Surrogate-model predictions

{"formula": "HfZrO4 (hafnium zirconate)", "sg": "#7", "case": "La–Re complex (La_Zr–Re_Hf), an ordered alloy", "xc": "ML-HSE06", "remark": "shallow levels aren't counted", "ε(+2/+1) − Ev [eV]": 2.5}
{"formula": "monoclinic zirconium(IV) oxide", "sg": "#14", "case": "Sr–Ta complex (Sr_Zr–Ta_Zr)", "xc": "ML-predicted HSE06", "remark": "shallow levels aren't counted", "ε(−1/−2) − Ev [eV]": 4.95}
{"formula": "4H-SiC", "sg": "P63mc", "case": "N on C's site next to Sb on C's site", "xc": "surrogate HSE06", "binding energy of the complex (isolated defects minus complex) for EF = Ev + Eg/2 [eV]": -0.24}
{"formula": "α-quartz GeO2", "sg": "P3121", "case": "S on O's site next to interstitial F", "xc": "ML-predicted HSE06", "remark": "shallow levels aren't counted", "ε(+1/0) − Ev [eV]": 2.83}
{"formula": "HfO2 (hafnium(IV) oxide)", "sg": "#14", "case": "diffusion of interstitial Cr, monoclinic, q = +2", "xc": "ML-predicted r²SCAN", "migration barrier [eV]": 2.91}
{"formula": "Si (elemental silicon)", "sg": "#227", "case": "diffusion of interstitial I, diamond-cubic, q = +1", "xc": "surrogate r²SCAN", "migration barrier [eV]": 1.79}
{"formula": "alpha-gallium mononitride", "case": "Li–C complex (Li_Ga–C_i)", "xc": "ML-estimated HSE06", "binding energy of the complex (isolated defects minus complex) for Li_Ga (q = -1) + C_i (q = +2) -> (Li_Ga–C_i) (q = +1) [eV]": 3.43}
{"formula": "α-quartz silicon(IV) oxide", "sg": "#154", "case": "Zn–Cu complex (Zn_Si–Cu_i)", "xc": "ML-predicted HSE06", "binding energy of the complex (isolated defects minus complex) for Zn_Si (q = -2) + Cu_i (q = -1) -> (Zn_Si–Cu_i) (q = -3) [eV]": -0.28}
{"formula": "w-aluminium nitride", "case": "Mg–Cr complex (Mg_Al–Cr_i)", "xc": "ML-predicted HSE06", "remark": "shallow levels aren't counted", "Ec − ε(+2/+1) [eV]": 4.75}
{"formula": "TiO2 (titanium(IV) oxide)", "sg": "#141", "case": "diffusion of interstitial As, anatase, q = +3", "xc": "surrogate r²SCAN", "migration barrier [eV]": 1.38}
{"formula": "InGaZnO4", "sg": "P2/m", "case": "Nb on Ga's site next to interstitial In, an ordered alloy", "xc": "ML-HSE06", "remark": "shallow levels aren't counted", "ε(+3/+2) − Ev [eV]": 2.62}
{"formula": "beta-Ga2O3", "sg": "C2/m", "case": "Al on Ga's site next to Mo on Ga's site", "xc": "surrogate HSE06", "remark": "shallow levels aren't counted", "ε(+1/0) − Ev [eV]": 3.13}
{"formula": "β-Si3N4", "sg": "P63/m", "case": "C on N's site next to Ga on Si's site", "xc": "surrogate HSE06", "binding energy of the complex (isolated defects minus complex) for C_N (q = +1) + Ga_Si (q = -1) -> (C_N–Ga_Si) (q = 0) [eV]": 0.89}
{"formula": "cubic boron nitride", "case": "F–Nb complex (F_N–Nb_B)", "xc": "ML-estimated HSE06", "binding energy of the complex (isolated defects minus complex) for n-type limit, EF = Ec [eV]": 3.74}
{"formula": "rhombohedral perovskite lanthanum aluminium oxide", "case": "Zr–Be complex (Zr_Al–Be_i)", "xc": "surrogate HSE06", "binding energy of the complex (isolated defects minus complex) for neutral pair from neutral constituents [eV]": 0.46}
{"formula": "Si2N2O", "sg": "Cmc21", "case": "Pd migration by the interstitial mechanism, orthorhombic, charge +2", "xc": "ML-predicted r²SCAN", "migration barrier [eV]": 0.57}
{"formula": "3C-gallium monophosphide", "case": "Se–vacancy complex (Se_P–Va_Ga)", "xc": "surrogate HSE06", "binding energy of the complex (isolated defects minus complex) for neutral pair from neutral constituents [eV]": 2.78}
{"formula": "MgO (magnesium monoxide)", "sg": "#225", "case": "F–Te complex (F_O–Te_O)", "xc": "ML-predicted HSE06", "remark": "shallow levels aren't counted", "ε(+3/+2) − Ev [eV]": 0.96}
{"formula": "Al2O3 (aluminum(III) oxide)", "sg": "#12", "case": "diffusion of interstitial Ta, θ-phase, q = +5", "xc": "ML-predicted HSE06", "migration barrier [eV]": 2.37}
{"formula": "germanium-I", "case": "C–N complex (C_Ge–N_i)", "xc": "surrogate HSE06", "remark": "shallow levels aren't counted", "ε(+1/0) − Ev [eV]": 0.23}
{"formula": "2H-tungsten(IV) selenide", "case": "Be–Zn complex (Be_W–Zn_W)", "xc": "surrogate HSE06", "remark": "shallow levels aren't counted", "ε(−1/−2) − Ev [eV]": 0.68}
{"formula": "cubic diindium trioxide", "case": "C atom occupying an O lattice site neighboring vanadium in an interstitial position", "xc": "ML-HSE06", "binding energy of the complex (isolated defects minus complex) for C_O (q = +5) + vanadium_i (q = +3) -> (C_O–vanadium_i) (q = +8) [eV]": -3.57}